1. W$_3$La/a-HfO$_2$ interface, with 7 interfacial O atoms per nm²: ML-DFT-r2SCAN (remark: a learned potential made the glass; this method failed a lab check) effective metal work function 3.44 eV
2. crystalline HfW/a-Al$_2$O$_3$ interface: ML-DFT-r2SCAN (remark: a learned potential made the glass; this method failed a lab check) effective metal work function 3.83 eV
3. NbCd/a-HfO$_2$ interface: ML-DFT-r2SCAN (remark: a learned potential made the glass; this method failed a lab check) effective metal work function 3.73 eV
4. HfRh/a-HfSiO$_4$ interface: ML-DFT-r2SCAN (remark: a learned potential made the glass; this method failed a lab check) effective metal work function 4.13 eV
5. NiSc on amorphous ZrO2: ML-DFT-r2SCAN (remark: a learned potential made the glass; this method failed a lab check) effective metal work function 3.62 eV
6. largely disordered LuV/a-Al$_2$O$_3$ interface, with 4.5 interfacial O atoms per nm²: ML-DFT-r2SCAN (remark: a learned potential made the glass; this method failed a lab check) effective metal work function 3.15 eV
7. crystalline AuZrN2 on amorphous HfO2 with 4.5 O/nm² between them: ML-DFT-r2SCAN (remark: a learned potential made the glass; this method failed a lab check) effective metal work function 4.64 eV
8. W$_3$Pb/a-ZrO$_2$ interface: ML-DFT-r2SCAN (remark: a learned potential made the glass; this method failed a lab check) effective metal work function 4.31 eV
9. Mg$_3$Sr/a-ZrO$_2$ interface: ML-DFT-r2SCAN (remark: a learned potential made the glass; this method failed a lab check) effective metal work function 3.52 eV
10. SiCa on amorphous ZrO2: ML-DFT-r2SCAN (remark: a learned potential made the glass; this method failed a lab check) effective metal work function 3.55 eV
11. SnSr on amorphous Al2O3: ML-DFT-r2SCAN (remark: a learned potential made the glass; this method failed a lab check) effective metal work function 3.29 eV
12. Nb$_3$Y/a-SiO$_2$ interface: ML-DFT-r2SCAN (remark: a learned potential made the glass; this method failed a lab check) effective metal work function 3.32 eV
13. crystalline Ti$_3$Os/a-HfO$_2$ interface: ML-DFT-r2SCAN (remark: a learned potential made the glass; this method failed a lab check) effective metal work function 3.74 eV
14. crystalline AgCd/a-ZrO$_2$ interface, with 4.5 interfacial O atoms per nm²: ML-DFT-r2SCAN (remark: a learned potential made the glass; this method failed a lab check) effective metal work function 5.28 eV
15. crystalline Ta3RuC4 on amorphous ZrO2 with 4.5 O/nm² between them: ML-DFT-r2SCAN (remark: a learned potential made the glass; this method failed a lab check) effective metal work function 3.94 eV
16. ZrZn/a-HfO$_2$ interface, with 2 interfacial O atoms per nm²: ML-DFT-r2SCAN (remark: a learned potential made the glass; this method failed a lab check) effective metal work function 3.70 eV